Estimates for ideal, clean interfaces

Crystal & Method & Separation work [J/m²] \\
\hline
β-DyH$_{2}$(111) deposited on orthorhombic Cu$_{2}$SnTe$_{3}$(101) & estimated r²SCAN+rVV10 & 1.2 \\
tetragonal KAlF$_{4}$(001) deposited on α-CaF$_{2}$(110) & estimated r²SCAN+rVV10 & 0.2 \\
I41/a CaMoO4(001) on Fm-3m KI(100) & estimated r²SCAN+rVV10 & 0.4 \\
Immm V3B4(001) on P63/mmc WB2(10-12) & estimated r²SCAN+rVV10 & 4.9 \\